Surrogate-model predictions for materials that may not exist:

With ML-r2SCAN, we obtain for Mo2Ta2V (10-14) (space group R-3m) a γ_surf of 3.05 J/m^2.
Calculations on C13H22N2O (12-1) (space group P-1) with ML-r2SCAN yield a γ_surf of 0.07 J/m^2.
Calculations on Mn3Se5Si (111) (space group P-1) with ML-r2SCAN+rVV10 yield a γ_surf of 0.49 J/m^2.
With ML-r2SCAN, we obtain for the (100) surface of Ca2ZnCdBi2 (space group I4mm) a γ_surf of 0.50 J/m^2.
With ML-r2SCAN, we obtain for BiDy15O24 (40-41) (space group R3) a γ_surf of 1.17 J/m^2.
With ML-r2SCAN, we obtain for Ir2Ta (010) (space group Cmcm) a γ_surf of 2.64 J/m^2.
Calculations on the (10-11) surface of Cu2HfGe (space group P63/mmc) with ML-r2SCAN yield a γ_surf of 1.71 J/m^2.
Calculations on AuCaSr2 (010) (space group Pnma) with ML-r2SCAN yield a γ_surf of 0.48 J/m^2.
With ML-r2SCAN+U, we obtain for MoO3 (11-21) (space group P6_3) a γ_surf of 0.55 J/m^2.
With ML-r2SCAN, we obtain for the (10-14) surface of ScInSe2 (space group R-3m) a γ_surf of 0.27 J/m^2.
Calculations on the (210) surface of RbSn2BrCl4 (space group I4/mcm) with ML-r2SCAN+rVV10 yield a γ_surf of 0.23 J/m^2.
With ML-r2SCAN, we obtain for H4MgNa2 (101) (space group Pnma) a γ_surf of 0.37 J/m^2.
With ML-r2SCAN, we obtain for the (0001) surface of MnPd5 (space group P6/mmm) a γ_surf of 1.51 J/m^2.
Calculations on BiO6SrVZn (001) (space group Pnma) with ML-r2SCAN yield a γ_surf of 0.65 J/m^2.
Calculations on the (001) surface of Sr3Ni2Sn4 (space group C2/m) with ML-r2SCAN yield a γ_surf of 0.65 J/m^2.
With ML-r2SCAN, we obtain for AsCa (011) (space group Immm) a γ_surf of 0.63 J/m^2.
With ML-r2SCAN, we obtain for GdO6PtSb (0001) (space group P312) a γ_surf of 1.43 J/m^2.
Calculations on CuGaTe2 (110) (space group I-42d) with ML-r2SCAN+D4 yield a γ_surf of 0.45 J/m^2.
With ML-r2SCAN, we obtain for Ir4MgSi2 (401) (space group C2/m) a γ_surf of 1.79 J/m^2.
Calculations on BaMn3S4 (130) (space group Cmc2_1) with ML-r2SCAN+rVV10 yield a γ_surf of 0.69 J/m^2.
Calculations on O7Sb2Si2 (100) (space group Cmc2_1) with ML-r2SCAN+U yield a γ_surf of 0.67 J/m^2.
Calculations on As2Co2O8Sr (1-11) (space group P-1) with ML-r2SCAN+U yield a γ_surf of 0.61 J/m^2.
With ML-r2SCAN+rVV10, we obtain for the (100) surface of Ag8Mg4Sn3MoSe16 (space group Cm) a γ_surf of 0.43 J/m^2.
With ML-r2SCAN, we obtain for the (112) surface of Mg2CuGa (space group Cmcm) a γ_surf of 0.91 J/m^2.